Estimated by a model fitted to DFT

tetragonal FePt(101)/orthorhombic SrCaSn(100) interface / ML-estimated r2SCAN+rVV10 (remark: this method failed a lab check: work of separation) / work per unit area to separate the interface into two free surfaces: 1.3 J/m²
P-3m1 Sc2C(01-11) on P-6m2 LiPd(0001) / ML-estimated r2SCAN+rVV10 / work per unit area to separate the interface into two free surfaces: 2.9 J/m²
hexagonal Ta₂GaC(0001)/tetragonal YB₄(100) interface / ML-estimated r2SCAN+rVV10 / work per unit area to separate the interface into two free surfaces: 3 J/m²
cubic Co₂MnSi(110)/tetragonal ZnSnP₂(100) interface / ML-estimated r2SCAN+rVV10 (remark: this method failed a lab check: work of separation) / work per unit area to separate the interface into two free surfaces: 2 J/m²